Task: estimate the ML-r2SCAN+rVV10 result for the (001) surface of Br4Mo3O19 (space group P21/m).
Answer: surface energy σ 0.2 J/m^2

Q: What does ML-r²SCAN give for a TiMoC2(20-21) slab (space group P-6m2, #187)?
A: The surface energy σ is 2.9 J/m^2.

Q: What does ML-r²SCAN give for a Zr6CoAl2(21-30) slab (space group P-62m, #189)?
A: The surface energy σ is 1.8 J/m^2.

Q: What does ML-r²SCAN give for a Ti6ZnGa(201) slab (space group Pm-3, #200)?
A: The surface energy σ is 2.0 J/m^2.

Q: What does ML-r²SCAN give for a ZrOs7(310) slab (space group Im-3m, #229)?
A: The surface energy σ is 3.0 J/m^2.

Q: What does ML-r²SCAN give for a Sr2Al3Ni(01-12) slab (space group R-3m, #166)?
A: The surface energy σ is 0.7 J/m^2.

Task: estimate the ML-r2SCAN+rVV10 result for a Hf6GaSbTe2Se15(0001) slab (space group R3m, #160).
Answer: surface energy σ 0.1 J/m^2

Q: What does ML-r²SCAN give for a Zr4NiGa(110) slab (space group I422, #97)?
A: The surface energy σ is 1.9 J/m^2.

Task: estimate the ML-r2SCAN+rVV10 result for a MgCd4TeS4(101) slab (space group I-4, #82).
Answer: surface energy σ 0.6 J/m^2

Task: estimate the ML-r²SCAN result for a Sr3Pt2Cu(121) slab (space group Pnma, #62).
Answer: surface energy σ 0.6 J/m^2

Q: What does ML-r2SCAN+rVV10 give for a Cs2(O2)I(010) slab (space group C2/m, #12)?
A: The surface energy σ is 0.2 J/m^2.

Task: estimate the ML-r²SCAN result for a La2FeN3(010) slab (space group Imm2, #44).
Answer: surface energy σ 1.0 J/m^2